Q: What does ML-HSE06 + SOC give for GaAs0.25Sb0.75/In0.875Ga0.125As on In0.75Al0.25P(110) (remark: this method failed a lab check)?
A: The VBO (GaAs0.25Sb0.75 − In0.875Ga0.125As) is 0.53 eV.

Task: estimate the ML-HSE06 result for a neutral O vacancy in Mg4S3TeO16 in C2 (O-rich).
Answer: formation enthalpy 2.64 eV

Q: What does ML-HSE06 + SOC give for the In0.5625Al0.4375As0.75Sb0.25–GaAs0.3125Sb0.6875 heterointerface (substrate: GaSb(001)) (remark: this method failed a lab check)?
A: The VBO (In0.5625Al0.4375As0.75Sb0.25 − GaAs0.3125Sb0.6875) is -0.48 eV.

Task: estimate the ML-r2SCAN+rVV10 with HSE06 band edges result for 1L-MoS2/TaS2 (remark: this method failed a lab check).
Answer: electron injection barrier 1.71 eV

Task: estimate the ML-HSE06 result for a V_As center in TiCoAs in F-43m (remark: further charges may be stable).
Answer: charge-state transition level (−1/0) referenced to the VBM 1.07 eV

Q: What does ML-r²SCAN give for the (100) face of HgZn2S3 in Imm2?
A: The VBM depth below vacuum is 6.18 eV.

Task: estimate the ML-r2SCAN+rVV10 result for melt-quenched amorphous Y14.8W10.5Ga8.4O66.3 (remark: a learned potential made the glass).
Answer: Young's modulus 77 GPa

Q: What does ML-r2SCAN with HSE06's shift give for melt-quenched amorphous B30.1Y17O17.5N35.4 (remark: a learned potential made the glass; this method failed a lab check)?
A: The predicted Tauc gap is 3.92 eV.

Q: What does ML-r2SCAN and r2SCAN+rVV10 give for Al9In3Te20Au4 in C222?
A: The static εr is 11.9.

Q: What does ML-r2SCAN+rVV10 give for melt-quenched amorphous Al16.2Sr13.7La12.8O57.3 (remark: a learned potential made the glass)?
A: The dens. is 4.64 g/cc.

Q: What does ML-r²SCAN give for Ba3Pt8Ga in R3m?
A: The formation energy from the elements is -0.71 eV per atom.

Q: What does ML-r2SCANh give for In5CIrSi2O8S in I4 (remark: without LO-TO splitting)?
A: The ω_max(Γ) is 1202 cm^-1.

Q: What does ML-r2SCAN+rVV10 give for ScInTe2 in R3m?
A: The plasma energy ħω_p is 0.62 eV.

Task: estimate the ML-r2SCAN with HSE06 band edges result for an As_Si center in Ag2BeSiO4 in C222_1 (remark: further charges may be stable).
Answer: charge-state transition level (0/+1) referenced to the VBM 2.27 eV

Task: estimate the ML-HSE06 result for CeMg6TlTe6Se2 in R-3m.
Answer: ε∞ 6.11

Q: What does ML-r2SCAN+U give for TcTiTeO6 in P-31c (T/K = 300)?
A: The lattice thermal conductivity κl in the absence of isotopic disorder is 6.2 W/m-K.

Q: What does ML-HSE06 + SOC give for Si0.3125Ge0.6875/Si0.59375Ge0.40625 on Si(001) (remark: this method failed a lab check)?
A: The VBO (Si0.3125Ge0.6875 − Si0.59375Ge0.40625) is 0.30 eV.

Task: estimate the ML-r²SCAN result for a-HfSiO4 with a largely disordered Ni3Sr metal gate (remark: a learned potential made the glass).
Answer: unrelaxed work of separation 2.28 J/m^2

Q: What does ML-HSE06 give for a P_i center in BiGaP2 in R3m (remark: further charges may be stable)?
A: The charge-state transition level (0/+1) referenced to the VBM is 0.31 eV.

Task: estimate the ML-r2SCAN+rVV10 result for 1L-PtSe2/1T-TaSe2.
Answer: unrelaxed work of separation W_sep 0.29 J/m^2

Q: What does ML-r2SCAN+rVV10 give for monolayer BiOBr on graphite?
A: The unrelaxed work of separation W_sep is 0.26 J/m^2.

Q: What does ML-r²SCAN give for melt-quenched amorphous Mg19.3B12Ca10.6Al4.1O54 (remark: a learned potential made the glass)?
A: The static relative permittivity εr is 9.3.

Task: estimate the ML-RPBE result for the (001) surface of CuInTiTe3 in P21/m.
Answer: OH adsorption energy using the revised PBE functional of Hammer, Hansen and Nørskov 0.49 eV

Q: What does ML-r2SCAN+rVV10 give for SrZnGa2S5 in P2_1 (temperature: 300)?
A: The isotopically pure average lattice thermal conductivity at room temperature (r2SCAN, BTE) is 1.65 W/m-K.